Surrogate-model predictions

Crystal & Method & Remark & Work of separation [J/m²] \\
\hline
tetragonal Ta$_5$Si$_3$ (110) on rhombohedral PdCoO$_2$ (0001) & ML-estimated r²SCAN+rVV10 & - & 5.8 \\
monoclinic Y$_2$GeO$_5$ (10$\bar{1}$) on orthorhombic BiF$_3$ (010) & ML-estimated r²SCAN+rVV10 & - & 1.07 \\
rhombohedral Pt$_3$Te$_4$ (0001) on cubic Yb (111) & ML-estimated r²SCAN+rVV10 & - & 1.67 \\
cubic TiIr$_3$ (100) on tetragonal Mo$_2$B (101) & ML-estimated r²SCAN+rVV10 & - & 6.01 \\
hexagonal Tl (0001) on cubic Na$_2$S (111) & ML-estimated r²SCAN+rVV10 & this method failed a lab check: work of separation & 0.36 \\
Pt (001)/TaN (10$\bar{1}$1) (ε-TaN structure) interface & ML-estimated r²SCAN+rVV10 & this method has passed no lab check, and failed one on pairs that react & 4.11 \\
cubic Ba$_2$MgWO$_6$ (100) on rhombohedral ZrCl$_2$ (0001) & ML-estimated r²SCAN+rVV10 & - & 0.34 \\
cubic BaZrO$_3$ (110) on tetragonal NdOCl (001) & ML-estimated r²SCAN+rVV10 & - & 0.87 \\
cubic PdCu$_3$ (100) on cubic HfN (100) & ML-estimated r²SCAN+rVV10 & - & 2.88 \\
cubic CaO (100) on cubic LiZnN (110) & ML-estimated r²SCAN+rVV10 & - & 1.41 \\
orthorhombic BaCl$_2$ (001) on cubic BN (110) & ML-estimated r²SCAN+rVV10 & - & 0.33 \\
F-43m BAs(110) on Fd-3m ZnRh2O4(110) & ML-estimated r²SCAN+rVV10 & - & 2.51 \\
Pm-3m ThRh3(100) on I4/mcm TlInSe2(110) & ML-estimated r²SCAN+rVV10 & this method failed a lab check: work of separation & 2.65 \\
orthorhombic CuSe$_2$ (101) on tetragonal CoPt (001) & ML-estimated r²SCAN+rVV10 & - & 2.75 \\
Ce (111)/Li$_3$PO$_4$ (010) (lithiophosphate type) interface & ML-estimated r²SCAN+rVV10 & this method failed a lab check: a work of adhesion's change between two substrates & 0.82 \\
cubic Bi$_2$Ru$_2$O$_7$ (111) on tetragonal BiOF (001) & ML-estimated r²SCAN+rVV10 & this method failed a lab check: work of separation & 0.74 \\